Machine-learning estimates, not calculations

| Formula | Functional | Work of separation [J/m²] |
|---|---|---|
| cubic LaRh<sub>2</sub>(111) covered by hexagonal tungsten carbide (10-10) | surrogate r2SCAN+rVV10 | 3.75 |
| R-3c Ga2O3(0001) on Fddd Ag2SO4(001) | surrogate r2SCAN+rVV10 | 0.87 |